Machine-learning estimates, not calculations

[ML-estimated r2SCAN+rVV10] Zr(0001)/B-ended MgB₂(0001) (remark: this method has passed no lab check, and failed one on pairs that react): work of separation = 7.59 J/m²
[ML-estimated r2SCAN+rVV10] Pd(110)/In₄Sn₃O₁₂(001) stack (remark: this method failed a lab check: work of separation): work of separation = 1.94 J/m²
[ML-estimated r2SCAN+rVV10] ZrW₂(110)/ZnGeP₂(110) stack (remark: this method failed a lab check: work of separation): work of separation = 4.06 J/m²
[ML-estimated r2SCAN+rVV10] PtCoO₂(0001)/Mo₂N(101) stack: work of separation = 6.37 J/m²
[ML-estimated r2SCAN+rVV10] Ti₂GaC(0001)/BaAg₂(011) stack: work of separation = 2.13 J/m²
[ML-estimated r2SCAN+rVV10] Co₂MnSi(110)/Ba₂OTe(001) stack (remark: this method failed a lab check: work of separation): work of separation = 0.77 J/m²
[ML-estimated r2SCAN+rVV10] LiPd(101̄0)/CoS₂(100) stack: work of separation = 1.99 J/m²
[ML-estimated r2SCAN+rVV10] V₃Si(110)/CdUO₄(010) stack (remark: this method failed a lab check: work of separation): work of separation = 3.35 J/m²
[ML-estimated r2SCAN+rVV10] Co₂MnGe(110)/CeO₂(110) stack (remark: this method failed a lab check: work of separation): work of separation = 2.34 J/m²
[ML-estimated r2SCAN+rVV10] RhSi(100)/Mg(101̄0) stack: work of separation = 2.05 J/m²
[ML-estimated r2SCAN+rVV10] Ca₄Sb₂O(001)/RuGe(110) stack: work of separation = 1.23 J/m²
[ML-estimated r2SCAN+rVV10] ZnSiN₂(010)/monoclinic BiVO₄(010) stack: work of separation = 2.11 J/m²